Estimated by a model fitted to DFT

compound & symmetry & case & theory & remark & result \\
\hline
silicon & - & nearest-neighbor pair of substitutional palladium on the silicon sublattice and substitutional magnesium on the silicon sublattice & surrogate HSE06 & shallow levels aren't counted & ε(0/-1) − E_V 0.92 eV \\
beta-Ga2O3 & C2/m & Ca on Ga's site next to W on Ga's site & surrogate HSE06 & shallow levels aren't counted & distance of the +1/0 level below the conduction band 1.39 eV \\